Machine-learning estimates for possibly hypothetical materials (not first-principles results)

| Crystal | Method | Remark | Static dielectric constant |
|---|---|---|---|
| melt-quenched amorphous (B2O3)0.492(Al2O3)0.203(TiO2)0.305 | ML-DFT-r2SCAN | a learned potential made the glass | 6.62 |
| melt-quenched amorphous (Ta2O5)0.361(TiO2)0.639 | ML-DFT-r2SCAN | a learned potential made the glass | 23.4 |
| a-In33Ti29Ge38 (at.%) | ML-DFT-r2SCAN | a learned potential made the glass | 23.1 |
| melt-quenched amorphous (HfO2)0.49(TiO2)0.469(Ta2O5)0.042 | ML-DFT-r2SCAN | a learned potential made the glass | 23.1 |